Estimated by a model fitted to DFT

According to ML-estimated r²SCAN+rVV10, cubic Si (111) covered by tetragonal YSi2 (001) (remark: this method failed a lab check: work of separation) has an ideal work of separation of 2 J m-2. At the ML-estimated r²SCAN+rVV10 level, hexagonal Cd (10-10) covered by cubic Laves phase YPt2 (110) shows an ideal work of separation of 2.6 J m-2. According to ML-estimated r²SCAN+rVV10, chalcopyrite CaGeN2 (110) covered by tetragonal MnF2 (100) has an ideal work of separation of 1.1 J m-2. According to ML-estimated r²SCAN+rVV10, cubic Rb2O (111) covered by cubic RbAu (110) has an ideal work of separation of 0.3 J m-2.